Output of a DFT surrogate for materials that may not exist (not calculations).

TlPuH2Cl8 (P-1) by ML-DFT-HSE06 => estimated bandgap 2.09 eV
NbWMo4 (Cmmm) by ML-DFT-PBEsol => modulus of rigidity (G) 124 GPa